Surrogate-model predictions

Task: estimate the estimated HSE06 result for a pair made of Ba on the Hf site and P on the O site (Ba_Hf–P_O) in m-HfO2.
Answer: binding energy (positive if they attract) (Ba_Hf(0) + P_O(+5) → Ba_Hf–P_O(+5)) 3.99 eV

Q: What does ML-HSE06 give for Bi on Ge's site next to interstitial Li in diamond-cubic Ge (Fd-3m)?
A: The binding energy (positive if they attract) (between neutral defects) is 0.06 eV.

Q: What does ML-predicted HSE06 give for a pair made of Mg on the Si site and S on the C site (Mg_Si–S_C) in 4H-SiC (remark: shallow levels aren't counted)?
A: The transition level below conduction band (+1/0) is 2.8 eV.

Q: What does ML-predicted HSE06 give for a pair made of K on the Ga site and W on the Ga site (K_Ga–W_Ga) in GaN?
A: The binding energy (positive if they attract) (K_Ga(-1) + W_Ga(+3) → K_Ga–W_Ga(+2)) is 1.85 eV.

Q: What does ML-HSE06 give for a hafnium–silicon divacancy (V_Hf–V_Si) in zircon-type HfSiO4?
A: The binding energy (positive if they attract) (v_Hf(+1) + v_Si(0) → v_Hf–v_Si(+1)) is 1.72 eV.

Q: What does ML-estimated HSE06 give for a pair made of Li on the Ti site and Na on the Sr site (Li_Ti–Na_Sr) in antiferrodistortive SrTiO3?
A: The binding energy (positive if they attract) (Li_Ti(-1) + Na_Sr(-1) + h⁺ → Li_Ti–Na_Sr(-1)) is 0.28 eV.

Q: What does ML-estimated HSE06 give for As on N's site next to a vacancy of Al in wurtzite AlN (P63mc) (remark: shallow levels aren't counted)?
A: The transition level above valence band (0/-1) is 2.66 eV.

Q: What does estimated HSE06 give for Li on B's site next to interstitial F in BN (F-43m)?
A: The binding energy (positive if they attract) (between neutral defects) is 3.22 eV.

Q: What does estimated HSE06 give for a pair made of Fe on the Zn site and Na on the In site (Fe_Zn–Na_In) in InGaZnO4 (P2/m) (ordered alloy phase)?
A: The binding energy (positive if they attract) (Fermi level at the valence band's top) is 0.25 eV.

Q: What does ML-predicted HSE06 give for N on O's site next to Na on Zr's site in monoclinic ZrO2 (P21/c)?
A: The binding energy (positive if they attract) (N_O(+3) + Na_Zr(-1) → N_O–Na_Zr(+2)) is 3.34 eV.

Q: What does estimated r²SCAN give for diffusion of interstitial Hf in InP (q = +1)?
A: The migration barrier is 1.51 eV.

Q: What does ML-estimated HSE06 give for Cl on S's site next to Ge on Mo's site in 2H-MoS2 (P63/mmc)?
A: The binding energy (positive if they attract) (Cl_S(+1) + Ge_Mo(-1) → Cl_S–Ge_Mo(0)) is 0.85 eV.